Estimates for ideal, clean interfaces

compound; method; remark; result
bismuth(0001) in contact with zinc tungstate (010); ML-predicted r2SCAN+rVV10; this method failed a lab check: a work of adhesion's change between two substrates; interface separation energy 0.32 J/m^2
Fm-3m TaN(100) on Pm-3m TiIr3(110); ML-predicted r2SCAN+rVV10; -; work of separation per unit area 4.2 J/m^2
tetragonal V3B2(201)/tetragonal AlGaAs2(112) [zincblende (110)]; ML-predicted r2SCAN+rVV10; this method failed a lab check: work of separation; work of separation per unit area 2.39 J/m^2
beryllium(0001) in contact with lithium oxide (110); ML-predicted r2SCAN+rVV10; this method failed a lab check: a work of adhesion's change between two substrates; interface separation energy 1.62 J/m^2
hexagonal vanadium phosphide (10-10)/tetragonal chromium dioxide (100); ML-predicted r2SCAN+rVV10; -; work of separation per unit area 1.65 J/m^2
cubic MgAg(100)/tetragonal Ir3Si(001); ML-predicted r2SCAN+rVV10; -; work of separation per unit area 3.49 J/m^2
hexagonal lead iodide (0001)/cubic silicon(110); ML-predicted r2SCAN+rVV10; -; work of separation per unit area 0.25 J/m^2
hexagonal chromium aluminum carbide (10-10)/orthorhombic Cu2SnTe3(010); ML-predicted r2SCAN+rVV10; -; work of separation per unit area 1.16 J/m^2
tetragonal pentatungsten trisilicide (100)/monoclinic scandium tantalate (010); ML-predicted r2SCAN+rVV10; this method failed a lab check: work of separation; work of separation per unit area 1.58 J/m^2
I4/mmm Gd2BiO2(001) on R-3c Zr3O(10-11); ML-predicted r2SCAN+rVV10; -; work of separation per unit area 2.77 J/m^2
Pm-3m CsBr(110) on F-43m TmNiSb(100); ML-predicted r2SCAN+rVV10; -; work of separation per unit area 0.67 J/m^2
antifluorite diiridium phosphide (110)/rhombohedral lithium cobalt oxide (10-14); ML-predicted r2SCAN+rVV10; this method failed a lab check: work of separation; work of separation per unit area 1.52 J/m^2